Surrogate-model predictions

Cmce Ga(001) on Pnnm CuSe2(010) by estimated r2SCAN+rVV10 => work of separation 0.98 J/m²
cubic LiI(100) deposited on rhombohedral Ba3As2O8(0001) by estimated r2SCAN+rVV10 => work of separation 0.31 J/m²
rhombohedral MgPdF6(01-12) deposited on SiC(110) (F-43m) by estimated r2SCAN+rVV10 => work of separation 2.69 J/m²
tetragonal Ba2Nb5O9(001) deposited on cubic PdSb2(100) by estimated r2SCAN+rVV10 => work of separation 1.13 J/m²
Fm-3m LaBi(100) on P4/mcc TaTe4(100) by estimated r2SCAN+rVV10 => work of separation 0.68 J/m²
Pm-3m TmAu(110) on P4/mbm Hf3Si2(100) by estimated r2SCAN+rVV10 => work of separation 2.82 J/m²
rhombohedral LiNbO3(11-20) deposited on trigonal BaMg2Bi2(0001) by estimated r2SCAN+rVV10 => work of separation 0.99 J/m²
trigonal HfTe2(0001) deposited on hexagonal AuSn(10-11) by estimated r2SCAN+rVV10 => work of separation 0.58 J/m²
Zr(0001) on Nb2C(0001) by estimated r2SCAN+rVV10 (remark: this method has passed no lab check, and failed one on pairs that react) => work of separation 4.47 J/m²
hexagonal ScB2(11-20) deposited on cubic Co2FeAl(111) by estimated r2SCAN+rVV10 => work of separation 4.12 J/m²
cubic SrMg(100) deposited on hexagonal InN(11-20) by estimated r2SCAN+rVV10 (remark: this method failed a lab check: work of separation) => work of separation 2.45 J/m²
P63/mmc Pt2B(0001) on I4/mmm ZrAl3(101) by estimated r2SCAN+rVV10 => work of separation 4.55 J/m²
hexagonal NbAu2(10-11) deposited on hexagonal Hf5Ge3(10-11) by estimated r2SCAN+rVV10 => work of separation 3.55 J/m²
P-3m1 Sc2C(01-11) on Pm-3m TiIr3(100) by estimated r2SCAN+rVV10 => work of separation 4.23 J/m²
cubic TbHg(100) deposited on orthorhombic AlInN2(010) [wurtzite (10-10)] by estimated r2SCAN+rVV10 (remark: this method failed a lab check: work of separation) => work of separation 2.77 J/m²
cubic SrTl(100) deposited on cubic Au(111) by estimated r2SCAN+rVV10 => work of separation 2.25 J/m²
orthorhombic Sr2GeSe4(100) deposited on tetragonal AgGaTe2(110) by estimated r2SCAN+rVV10 => work of separation 0.42 J/m²
orthorhombic PtSi(101) deposited on orthorhombic SrCaGe(001) by estimated r2SCAN+rVV10 (remark: this method failed a lab check: work of separation) => work of separation 1.99 J/m²
I-42d CdSnAs2(100) on Pca21 PtGeSe(010) by estimated r2SCAN+rVV10 => work of separation 0.89 J/m²
cubic ScPt3(111) deposited on tetragonal TaO2(101) by estimated r2SCAN+rVV10 => work of separation 3.24 J/m²
Ca(001) on Sr-ended SrMoO3(001) (cubic perovskite structure) by estimated r2SCAN+rVV10 (remark: this method has passed no lab check, and failed one on pairs that react) => work of separation 0.75 J/m²
Cmcm Pd3S(001) on Fm-3m YB12(110) by estimated r2SCAN+rVV10 => work of separation 3.05 J/m²
cubic LaCd(100) deposited on hexagonal Nb2AlC(0001) by estimated r2SCAN+rVV10 => work of separation 2.85 J/m²
Ga(010) on TaSi2(0001) (C40 structure) by estimated r2SCAN+rVV10 (remark: this method has passed no lab check, and failed one on pairs that react) => work of separation 2.51 J/m²
orthorhombic ZrSi2(001) deposited on cubic HoRh(100) by estimated r2SCAN+rVV10 => work of separation 4.13 J/m²
orthorhombic MoGe2(101) deposited on cubic Ac(111) by estimated r2SCAN+rVV10 => work of separation 2.75 J/m²
C2/m Nb2Se(001) on Fm-3m SrF2(111) by estimated r2SCAN+rVV10 (remark: this method failed a lab check: work of separation) => work of separation 0.56 J/m²
tetragonal TiAlN2(001) [rock salt (100)] deposited on cubic TiPtSn(100) by estimated r2SCAN+rVV10 (remark: this method failed a lab check: work of separation) => work of separation 1.91 J/m²
Pm-3m VTc(100) on P-3m1 Ge2As2Te5(0001) by estimated r2SCAN+rVV10 (remark: this method failed a lab check: work of separation) => work of separation 2.39 J/m²
orthorhombic RuB2(001) deposited on hexagonal Ru7B3(10-10) by estimated r2SCAN+rVV10 => work of separation 5.03 J/m²
rhombohedral Bi(01-12) deposited on hexagonal Tc(10-11) by estimated r2SCAN+rVV10 => work of separation 2.7 J/m²
cubic Nb3Pt(110) deposited on monoclinic Hf2Te(100) by estimated r2SCAN+rVV10 => work of separation 2.92 J/m²